Estimates from a network trained on simulations (not first-principles results)

ML-r2SCAN meta-GGA run on Zn3Lu electrode on HfO2 (remark: a learned potential made the glass; this method failed a lab check) finished: WF_eff = 3.45 eV
ML-r2SCAN meta-GGA run on Ni3Hf electrode on ZrO2 (remark: a learned potential made the glass; this method failed a lab check) finished: WF_eff = 4.05 eV
ML-r2SCAN meta-GGA run on crystalline HfTaC2 on amorphous SiO2 (remark: a learned potential made the glass; this method failed a lab check) finished: WF_eff = 3.79 eV
ML-r2SCAN meta-GGA run on largely disordered Hf3La electrode on SiO2 (remark: a learned potential made the glass; this method failed a lab check) finished: WF_eff = 3.19 eV
ML-r2SCAN meta-GGA run on crystalline Ti3ZrN4 on amorphous HfO2 with 4.5 O/nm² between them (remark: a learned potential made the glass; this method failed a lab check) finished: WF_eff = 4.67 eV
ML-r2SCAN meta-GGA run on crystalline Mo3WN4 electrode on Al2O3 (remark: a learned potential made the glass; this method failed a lab check) finished: WF_eff = 4.26 eV
ML-r2SCAN meta-GGA run on Cr3Au electrode on HfO2 (remark: a learned potential made the glass; this method failed a lab check) finished: WF_eff = 4.08 eV
ML-r2SCAN meta-GGA run on ReSi on amorphous SiO2 (remark: a learned potential made the glass; this method failed a lab check) finished: WF_eff = 4.33 eV
ML-r2SCAN meta-GGA run on Zr3Au electrode on Al2O3 (remark: a learned potential made the glass; this method failed a lab check) finished: WF_eff = 3.73 eV
ML-r2SCAN meta-GGA run on crystalline W3TiN4 electrode on ZrO2, with 4.5 O/nm² at the interface (remark: a learned potential made the glass; this method failed a lab check) finished: WF_eff = 4.46 eV
ML-r2SCAN meta-GGA run on Rh3Pd electrode on SiO2 (remark: a learned potential made the glass; this method failed a lab check) finished: WF_eff = 4.68 eV
ML-r2SCAN meta-GGA run on RuNi electrode on SiO2 (remark: a learned potential made the glass; this method failed a lab check) finished: WF_eff = 4.38 eV
ML-r2SCAN meta-GGA run on crystalline CuPt electrode on HfSiO4, with 2 O/nm² at the interface (remark: a learned potential made the glass; this method failed a lab check) finished: WF_eff = 5.79 eV
ML-r2SCAN meta-GGA run on NiTi electrode on SiO2 (remark: a learned potential made the glass; this method failed a lab check) finished: WF_eff = 3.87 eV
ML-r2SCAN meta-GGA run on crystalline TiV electrode on HfO2 (remark: a learned potential made the glass; this method failed a lab check) finished: WF_eff = 3.64 eV
ML-r2SCAN meta-GGA run on In3Ti electrode on ZrO2 (remark: a learned potential made the glass; this method failed a lab check) finished: WF_eff = 3.93 eV
ML-r2SCAN meta-GGA run on crystalline MoAlC2 electrode on Al2O3 (remark: a learned potential made the glass; this method failed a lab check) finished: WF_eff = 3.76 eV
ML-r2SCAN meta-GGA run on crystalline W3Zn electrode on ZrO2, with 7 O/nm² at the interface (remark: a learned potential made the glass; this method failed a lab check) finished: WF_eff = 4.37 eV
ML-r2SCAN meta-GGA run on Tl3Pt electrode on Al2O3 (remark: a learned potential made the glass; this method failed a lab check) finished: WF_eff = 3.81 eV
ML-r2SCAN meta-GGA run on crystalline W3TaC4 electrode on Al2O3 (remark: a learned potential made the glass; this method failed a lab check) finished: WF_eff = 4.03 eV
ML-r2SCAN meta-GGA run on InNi on amorphous HfO2 (remark: a learned potential made the glass; this method failed a lab check) finished: WF_eff = 4.01 eV
ML-r2SCAN meta-GGA run on Ru3Pb electrode on Al2O3 (remark: a learned potential made the glass; this method failed a lab check) finished: WF_eff = 4.33 eV
ML-r2SCAN meta-GGA run on largely disordered LuV on amorphous ZrO2 (remark: a learned potential made the glass; this method failed a lab check) finished: WF_eff = 3.51 eV
ML-r2SCAN meta-GGA run on crystalline Mo3Mn electrode on HfSiO4 (remark: a learned potential made the glass; this method failed a lab check) finished: WF_eff = 4.28 eV
ML-r2SCAN meta-GGA run on crystalline Ti3HfC4 electrode on Al2O3 (remark: a learned potential made the glass; this method failed a lab check) finished: WF_eff = 4.71 eV
ML-r2SCAN meta-GGA run on crystalline HfMoC2 on amorphous Al2O3 (remark: a learned potential made the glass; this method failed a lab check) finished: WF_eff = 3.92 eV
ML-r2SCAN meta-GGA run on W3Ti on amorphous ZrO2 with 7 O/nm² between them (remark: a learned potential made the glass; this method failed a lab check) finished: WF_eff = 4.07 eV
ML-r2SCAN meta-GGA run on largely disordered HfIr electrode on Al2O3 (remark: a learned potential made the glass; this method failed a lab check) finished: WF_eff = 3.87 eV
ML-r2SCAN meta-GGA run on TiN electrode on ZrO2 (remark: a learned potential made the glass; this method failed a lab check) finished: WF_eff = 3.64 eV
ML-r2SCAN meta-GGA run on crystalline Hf3AlN4 electrode on ZrO2, with 4.5 O/nm² at the interface (remark: a learned potential made the glass; this method failed a lab check) finished: WF_eff = 3.67 eV
ML-r2SCAN meta-GGA run on crystalline Ta3AlN4 electrode on SiO2 (remark: a learned potential made the glass; this method failed a lab check) finished: WF_eff = 4.06 eV
ML-r2SCAN meta-GGA run on crystalline MoIrC2 electrode on HfSiO4, with 7 O/nm² at the interface (remark: a learned potential made the glass; this method failed a lab check) finished: WF_eff = 5.05 eV